Calculated results with some random noise added

approximate DFT-HSE06 gives the (Hᵢ–V_{Ga}) defect complex in gallium(III) nitride (GaN) a (+1/0) CTL above the VBM of 0.97 eV.
approximate DFT-HSE06 predicts that La on Hf's site next to P on Si's site in HfSiO4 (I41/amd) (remark: La_Hf–P_Si(-4) has rearranged away from the named sites; some electrons of La_Hf–P_Si(-4) may be the host's own; La_Hf–P_Si(-4) may not be converged) has a (-2/-4) CTL above the VBM of 5.88 eV.
approximate DFT-HSE06 gives a vacancy of O next to a vacancy of O in monoclinic ZrO2 (P21/c) (remark: at or just beyond a band edge in HSE06) a (-2/-3) CTL above the VBM of 5.19 eV.
approximate DFT-HSE06 predicts that the (Re_{W}–Cl_{Se}) defect complex in 2H-tungsten(IV) selenide has a (+2/+1) CTL above the VBM of 0.37 eV.